Estimates from a network trained on simulations for possibly hypothetical materials:

When P-31m CaAs2O6(10-11) contacted by Cmcm TiSi2(010) is calculated with ML-r2SCAN+rVV10 with HSE06 band edges (remark: this method failed a lab check), the ΦBn is 0.98 eV.

We ran ML-r2SCAN+rVV10 with HSE06 band edges on C2/c CaGa4O7(100) contacted by Fm-3m Ag(111) (remark: this method failed a lab check) and found that its ΦBn is 1.84 eV.

We ran ML-r2SCAN+rVV10 with HSE06 band edges on Cmcm CaTi2O4(001) on F-43m CdTe(110) (remark: this method failed a lab check) and found that its ΦBn is -0.02 eV.

We ran ML-r2SCAN+rVV10 with HSE06 band edges on R-3m B6As(01-12) contacted by I4/mcm Cr5B3(001) (remark: this method failed a lab check) and found that its ΦBn is 1.34 eV.

We ran ML-r2SCAN+rVV10 with HSE06 band edges on F-43m ZnTe(100) contacted by I4/mmm Mn3Ga(001), coincidence cell 2 (remark: this method failed a lab check) and found that its ΦBn is 1.55 eV.

When P2_1/m In6S7(001) contacted by Fm-3m Pt(110) is calculated with ML-r2SCAN+rVV10 with HSE06 band edges (remark: this method failed a lab check), the ΦBn is 0.26 eV.

We ran ML-r2SCAN+rVV10 with HSE06 band edges on Fm-3m CaS(100) contacted by Pm-3m Ti3AlN(100) (remark: this method failed a lab check) and found that its ΦBn is 0.45 eV.

When P-3m1 Hf2N2S(0001) contacted by R-3m Sb(0001) is calculated with ML-r2SCAN+rVV10 with HSE06 band edges (remark: this method failed a lab check), the ΦBn is 0.20 eV.